Neural-network predictions

ML-HSE run on CaAlO(BO3) (space group Ccc2) finished: ε_∞ = 2.47
ML-RPBE run on Ru15ScP4(115) surface (space group P4/mmm) finished: RPBE ΔE_ads(*N) = -0.86 eV